Machine-learning estimates for materials that may not exist (not calculations):

With ML-HSE06+D3, we obtain for SiAs [C2/m, #12] a predicted band gap of 1.48 eV.
With ML-r²SCAN+rVV10 with HSE06 band edges, we obtain for the point defect Ge(i) in Y3CuGeS7 [P63, #173] (remark: further charges may be stable) a (+1/0) donor level above the valence band of 1.57 eV.
With ML-r2SCAN meta-GGA, we obtain for Tb4Zn2Ge2H3Cl [P-42m, #111] a resistivity ρ at 300 K of 48 μΩ cm.
With ML-HSE06 hybrid DFT, we obtain for amorphous Ga41As20Se39 (remark: a learned potential made the glass) a predicted E_gap (excl. tail states) of 2.30 eV.
Calculations on CuSi8Ni3Pd4O24 [Pmna, #53] with ML-r²SCAN+U, with HSE06's ε∞ yield a static dielectric constant ε_0 of 5.72.
With ML-r²SCAN+rVV10, we obtain for amorphous Si–As–Se (20 at.% Si, 3 at.% As and 77 at.% Se) (remark: a learned potential made the glass) a mass density of 3.67 g/cm³.
With ML-r²SCAN+rVV10 with HSE06 band edges, we obtain for orthorhombic YScO3(001) covered by cubic GaN(110), fit 4 a valence band step from YScO3 to GaN of 1.21 eV.
Calculations on the ScIn3/InP(001) contact with ML-r²SCAN with HSE06 band edges (remark: this method failed a lab check) yield an electron barrier height of 0.02 eV.